Estimates from a network trained on simulations for possibly hypothetical materials:

ML-r2SCAN meta-GGA predicts that tetragonal WCuBa2O6 (#87) (remark: without LO-TO splitting) has a highest-frequency Γ mode without LO–TO splitting of 817 cm^-1.
ML-r2SCAN+rVV10 gives trigonal SrMg2Sb2(10-11)/tetragonal Sn(101), coincidence cell 4 (remark: this method failed a lab check) a work of separation W_sep of 0.7 J m⁻².
ML-r2SCAN with HSE06's shift gives a-Ge8Se92 (remark: a learned potential made the glass; this method failed a lab check) an estimated Tauc band gap of 1.6 eV.
ML-r2SCAN+rVV10 gives triclinic SrCl6F2 (#2) a valence-band hole effective mass of 2.6 mₑ.